Machine-learning estimates, not calculations

hexagonal NbN(10-10) on top of PrAlO<sub>3</sub>(10-14); estimated r²SCAN+rVV10 (remark: this method failed a lab check: work of separation); work of interfacial separation: 1.4 J m-2
RuAl(100) on top of CrI<sub>3</sub>(0001); estimated r²SCAN+rVV10 (remark: this method failed a lab check: work of separation); work of interfacial separation: 1.7 J m-2
Sr(111) on an YSi(010) (CrB type) substrate; estimated r²SCAN+rVV10 (remark: this method has passed no lab check, and failed one on pairs that react); work of separation (WoS): 1.2 J m-2
MgB<sub>2</sub>(0001) on top of LiZn(111); estimated r²SCAN+rVV10; work of interfacial separation: 3 J m-2
Ta(110) on top of AuZn(100); estimated r²SCAN+rVV10; work of interfacial separation: 3.6 J m-2
ZnGa<sub>2</sub>O<sub>4</sub>(110) on top of MgRh<sub>2</sub>O<sub>4</sub>(110); estimated r²SCAN+rVV10; work of interfacial separation: 3 J m-2
BiSe<sub>2</sub>(100) on top of Ba<sub>3</sub>W<sub>2</sub>O<sub>9</sub>(01-12); estimated r²SCAN+rVV10; work of interfacial separation: 0.4 J m-2
RuAl(110) on an Al-terminated V<sub>2</sub>AlC(0001) (211 MAX type) substrate; estimated r²SCAN+rVV10 (remark: this method has passed no lab check, and failed one on pairs that react); work of separation (WoS): 4 J m-2
I4/mcm Nb5Si3(110) on Pm-3m HoHg(100); estimated r²SCAN+rVV10; work of interfacial separation: 3.2 J m-2
Cu<sub>6</sub>Sn<sub>5</sub>(001) on top of BaMoO<sub>4</sub>(101); estimated r²SCAN+rVV10 (remark: this method failed a lab check: work of separation); work of interfacial separation: 0.5 J m-2
Co<sub>3</sub>O<sub>4</sub>(110) on top of Si(110); estimated r²SCAN+rVV10; work of interfacial separation: 3.3 J m-2
P63/mmc NiSb(0001) on P63/mcm Zr5Ge3(0001); estimated r²SCAN+rVV10; work of interfacial separation: 3 J m-2
Ag<sub>2</sub>F(10-10) on top of AuSn<sub>4</sub>(010); estimated r²SCAN+rVV10; work of interfacial separation: 1.1 J m-2
Ti(0001) on top of RbLuSe<sub>2</sub>(10-14); estimated r²SCAN+rVV10 (remark: this method failed a lab check: work of separation); work of interfacial separation: 1.3 J m-2
In(101) on top of GaF<sub>3</sub>(0001); estimated r²SCAN+rVV10 (remark: this method failed a lab check: work of separation); work of interfacial separation: 1.1 J m-2
ScRh<sub>3</sub>(100) on top of KI(100); estimated r²SCAN+rVV10 (remark: this method failed a lab check: work of separation); work of interfacial separation: 0.8 J m-2
Fe<sub>2</sub>B(001) on top of Zr<sub>3</sub>GeO<sub>8</sub>(001); estimated r²SCAN+rVV10 (remark: this method failed a lab check: work of separation); work of interfacial separation: 2.3 J m-2
TbZn(111) on top of Bi<sub>2</sub>Te<sub>3</sub>(0001); estimated r²SCAN+rVV10 (remark: this method failed a lab check: work of separation); work of interfacial separation: 2.3 J m-2
PdAs<sub>2</sub>(100) on top of Ba<sub>2</sub>ZrO<sub>4</sub>(001); estimated r²SCAN+rVV10 (remark: this method failed a lab check: work of separation); work of interfacial separation: 0.8 J m-2
Sn(110) on top of CuInSe<sub>2</sub>(110); estimated r²SCAN+rVV10 (remark: this method failed a lab check: work of separation); work of interfacial separation: 0.7 J m-2
ScAl<sub>3</sub>(110) on top of Ca(100); estimated r²SCAN+rVV10; work of interfacial separation: 1.8 J m-2
Ba<sub>3</sub>Nb<sub>2</sub>O<sub>8</sub>(0001) on top of 4H SiC(10-10); estimated r²SCAN+rVV10; work of interfacial separation: 1.3 J m-2
Zn(0001) on a Si-terminated Mo<sub>5</sub>Si<sub>3</sub>(110) (W5Si3 type) substrate; estimated r²SCAN+rVV10 (remark: this method has passed no lab check, and failed one on pairs that react); work of separation (WoS): 1.8 J m-2
cubic PbTiO<sub>3</sub>(100) on top of LaSF(001); estimated r²SCAN+rVV10; work of interfacial separation: 1.1 J m-2